Every entry in this file is a machine-learned estimate of what the listed functional would return, not a calculated or measured result. Some random noise has been added.

The ML-r2SCAN+rVV10 number for the relaxed work of separation (cost per unit area of detaching the film, with the impurity on the more favourable face) of the Ca(111)/N-ended Ta2N(11-21) (ε-Fe2N structure) interface with 5.9 atoms of F per square nanometre (remark: this method has passed no lab check, and failed one on pairs that react) is 1.46 J/m2.
For reference, the ML-r2SCAN work of separation (relaxed separated slabs minus the joined interface, per unit area, with the impurity on its preferred side) for Al2SiO5(001) (andalusite structure) coated with Ru(0001), with 2/3 ML of H at the boundary (remark: not checked against measurements) is about 0.51 J/m2.
ML-r2SCAN+rVV10 | TiAl(101)/ZrO2(210) (polar orthorhombic hafnia structure) with 1.3e15 N atoms per square centimetre between film and substrate (remark: this method failed a lab check: a work of adhesion's change between two substrates) | separation energy per unit area (after relaxation, impurity kept on the side that minimizes the energy) | 2.0 J/m2
Property: work of adhesion (energy per area to part the interface into relaxed surfaces, leaving the impurity where the energy is lower); system: Ni(001) on fluorite-type CaF2(111) with S at a coverage of 0.13 ML where the two meet (remark: not checked against measurements); ML-r2SCAN value: 0.2 J/m².
Here the relaxed separation energy per unit area for Au(111)/rock salt-type TiN(001) with Cl impurities at 1.0e15 cm⁻² between film and substrate (remark: not checked against measurements) is given by ML-r2SCAN as 0.17 J/m2.
Checked the ML-r2SCAN relaxed work of separation (impurity left on the energetically preferred surface) for the Os(0001)/NiGe(111) (MnP structure) interface with an amount of Cl equivalent to 0.20 ML (remark: not checked against measurements) and got about 1.0 J/m2.
At the ML-r2SCAN level, the work of separation (relaxed separated slabs minus the joined interface, per unit area, with the impurity on its preferred side) for the Sb(0001)/FeB-type TiSi(210) interface after the addition of H at 11.0 atoms per nm² (remark: not checked against measurements) is 0.46 J/m².
For NiAl(110) bonded to Ti-ended aluminium diboride-type TiB2(0001) with 5.7e14 atoms/cm² of O in between (remark: this method has passed no lab check, and failed one on pairs that react), the ML-r2SCAN+rVV10 work of separation after relaxation is about 1.86 J/m2.
For a system consisting of an overlayer of Sn(100) on rock salt-type VC(110) with 7.6e14 H atoms per square centimetre at the buried interface (remark: this method has passed no lab check, and failed one on pairs that react), the ML-r2SCAN+rVV10 impurity-modified work of separation is 1.1 J/m².
The table lists the ML-r2SCAN+rVV10 relaxed adhesion energy (work per area to split the interface, minimized over which surface keeps the impurity) for B-ended aluminium diboride-type NbB2(0001) covered first with a sheet density of 5.0e14 H atoms per cm² and then with CuAu(101) (remark: this method has passed no lab check, and failed one on pairs that react) as 1.4 J/m2.
Method: ML-r2SCAN+rVV10; property: impurity-modified work of separation; structure: the Cu3Au(111)/IrO2(110) (rutile structure) boundary decorated with S at a coverage of 0.60 ML (remark: this method has passed no lab check, and failed one on pairs that react); value: 1.49 J/m2.
For the Au(001)/delafossite-type PtCoO2(01-12) interface after the addition of 9.3 Mn atoms per square nanometre (remark: not checked against measurements), we find the ML-r2SCAN relaxed work of adhesion to be 2.0 J/m2.
With ML-r2SCAN+rVV10, the relaxed separation work for the Rh(111)-on-tetragonal zirconia-type HfO2(001) interface carrying 2.6 atoms of N per square nanometre (remark: this method failed a lab check: a work of adhesion's change between two substrates) is 1.3 J/m2.
Next is the interface between Tl(0001) and ζ-Fe2N-type W2C(111) containing a sheet density of 6.1e14 Si atoms per cm² (remark: this method has passed no lab check, and failed one on pairs that react), where ML-r2SCAN+rVV10 puts the relaxed work of separation at 1.3 J/m2.
